Machine-learning estimates, not calculations

| compound | symmetry | case | theory | remark | result |
|---|---|---|---|---|---|
| 4H-silicon carbide | P63mc, No. 186 | chlorine-sulfur pair (Cl_C–S_Si) | ML-HSE06 | - | binding energy (positive if they attract) (Cl_C(+2) + S_Si(+1) → Cl_C–S_Si(+3)) 1.42 eV |
| hafnium oxide | Pca21, No. 29 | carbon-copper pair (C_Hf–Cu_i) | surrogate HSE06 | shallow levels aren't counted | transition level above valence band (-3/-4) 5.33 eV |
| gallium oxide | C2/m, No. 12 | As_i diffusion, β-phase, singly negative | estimated HSE06 | - | migration barrier 0.44 eV |
| ZrSiO4 | I41/amd | Mg on Zr's site next to Zn on Zr's site | ML-predicted HSE06 | - | binding energy (positive if they attract) (Mg_Zr(0) + Zn_Zr(-1) → Mg_Zr–Zn_Zr(-1)) 0.89 eV |
| beta-silicon nitride | - | tin-vacancy pair (Sn_Si–Va_Si) | ML-HSE06 | shallow levels aren't counted | transition level above valence band (-2/-3) 3.24 eV |
| monoclinic zirconia | P21/c, No. 14 | fluorine-potassium pair (F_i–K_i) | estimated HSE06 | shallow levels aren't counted | transition level above valence band (+1/0) 1.07 eV |
| alpha-alumina | R-3c, No. 167 | gallium-zirconium pair (Ga_O–Zr_Al) | ML-predicted HSE06 | shallow levels aren't counted | transition level above valence band (-2/-3) 7.83 eV |
| wurtzite GaN | P63mc | Lu on Ga's site next to interstitial N | estimated HSE06 | shallow levels aren't counted | transition level above valence band (+1/0) 1.67 eV |
| rhombohedral LaAlO3 | R-3c | Sc on La's site next to interstitial Na | ML-estimated HSE06 | - | binding energy (positive if they attract) (Fermi level at the conduction band's bottom) 0.34 eV |
| α-quartz silica | - | carbon-zinc pair (C_O–Zn_Si) | ML-estimated HSE06 | - | binding energy (positive if they attract) (C_O(0) + Zn_Si(-2) → C_O–Zn_Si(-2)) -0.08 eV |
| ordered Hf0.5Zr0.5O2 | Pc, No. 7 | nitrogen-zinc pair (N_O–Zn_Hf), alloy with ordered site occupancy | ML-predicted HSE06 | - | binding energy (positive if they attract) (N_O(+3) + Zn_Hf(-1) → N_O–Zn_Hf(+2)) 3.15 eV |
| zinc oxide | - | iron-strontium pair (Fe_Zn–Sr_Zn) | surrogate HSE06 | - | binding energy (positive if they attract) (Fe_Zn(0) + Sr_Zn(0) → Fe_Zn–Sr_Zn(0)) 0.09 eV |
| h-boron nitride | P63/mmc, No. 194 | cadmium-vacancy pair (Cd_B–Va_N) | ML-predicted HSE06 | - | binding energy (positive if they attract) (Cd_B(0) + v_N(+1) → Cd_B–v_N(+1)) 4.06 eV |
| hafnon (hafnium silicate) | - | phosphorus-sodium pair (P_Si–Na_i) | estimated HSE06 | - | binding energy (positive if they attract) (Fermi level at mid-gap) -0.29 eV |
| IGZO | P2/m, No. 10 | germanium-chromium pair (Ge_Zn–Cr_i), alloy with ordered site occupancy | ML-estimated HSE06 | - | binding energy (positive if they attract) (between neutral defects) 0.21 eV |
| gallium arsenide | - | iodine-chromium pair (I_As–Cr_i) | ML-predicted HSE06 | - | binding energy (positive if they attract) (I_As(0) + Cr_i(0) → I_As–Cr_i(0)) 0.5 eV |
| bixbyite indium oxide | Ia-3, No. 206 | antimony-manganese pair (Sb_In–Mn_i) | surrogate HSE06 | shallow levels aren't counted | transition level above valence band (+2/+1) 2.58 eV |
| zinc-blende ZnS | - | sodium-sodium pair (Na_Zn–Na_Zn) | ML-predicted HSE06 | - | binding energy (positive if they attract) (Na_Zn(-1) + Na_Zn(-1) → Na_Zn–Na_Zn(-2)) -0.48 eV |
| silicon | - | platinum-cobalt pair (Pt_Si–Co_i) | ML-predicted HSE06 | - | binding energy (positive if they attract) (Pt_Si(-1) + Co_i(+1) → Pt_Si–Co_i(0)) 0.99 eV |
| tin monoxide | P4/nmm, No. 129 | Pd_i diffusion, tetragonal, net charge 0 | ML-HSE06 | - | migration barrier 0.69 eV |
| rutile tin dioxide | - | oxygen-nickel pair (O_Sn–Ni_i) | ML-estimated HSE06 | - | binding energy (positive if they attract) (O_Sn(+1) + Ni_i(+2) → O_Sn–Ni_i(+3)) 0.84 eV |
| tetragonal SrTiO3 | I4/mcm | Ag on Ti's site next to Al on Ti's site | ML-HSE06 | shallow levels aren't counted | transition level above valence band (+1/0) 0.42 eV |
| CaF2 | Fm-3m | Br on F's site next to Ca on F's site | ML-predicted HSE06 | shallow levels aren't counted | transition level above valence band (+1/-1) 6.59 eV |
| wurtzite beryllium oxide | - | hafnium-silicon pair (Hf_Be–Si_Be) | ML-predicted HSE06 | - | binding energy (positive if they attract) (Hf_Be(+2) + Si_Be(+2) → Hf_Be–Si_Be(+4)) -2.5 eV |